Estimated by a model fitted to DFT

P6<sub>3</sub>/mcm Hf<sub>5</sub>Al<sub>3</sub>N(0001) on top of P6<sub>3</sub>/mmc AlTi<sub>4</sub>N<sub>3</sub>(0001) by ML-predicted r2SCAN+rVV10 → work of separation 4.45 J/m²
F-43m BN(100) on top of R3m GeTe(11-20) by ML-predicted r2SCAN+rVV10 → work of separation 0.98 J/m²
Fm-3m LaSe(100) on top of I4/mmm SrGa<sub>4</sub>(112) by ML-predicted r2SCAN+rVV10 → work of separation 1.3 J/m²
R-3m Bi(01-12) on top of Pnma P<sub>2</sub>O<sub>5</sub>(100) by ML-predicted r2SCAN+rVV10 (remark: this method failed a lab check: work of separation) → work of separation 0.16 J/m²
Im-3m Ta(110) on top of P6/mmm BaAg<sub>5</sub>(10-10) by ML-predicted r2SCAN+rVV10 → work of separation 2.72 J/m²
Fm-3m HfN(100) on top of Pm-3m CoAl(110) by ML-predicted r2SCAN+rVV10 → work of separation 2.84 J/m²
Pm-3m Pd3Sn(100) on Fd-3m Fe3O4(100) by ML-predicted r2SCAN+rVV10 → work of separation 2.16 J/m²
Ir(001) in contact with anti-rutile-structured Ti<sub>2</sub>N(101) by ML-predicted r2SCAN+rVV10 (remark: this method has passed no lab check, and failed one on pairs that react) → work of separation 4.6 J/m²